Estimated by a model fitted to DFT

C2/c BiVO4(11-1) on Pmc21 AlGaN2(010) [wurtzite (10-10)]; estimated r²SCAN+rVV10; W_sep: 1.12 J/m²
cubic Cu3Au(100) with a tetragonal MoSi2(001) overlayer; estimated r²SCAN+rVV10; W_sep: 3.8 J/m²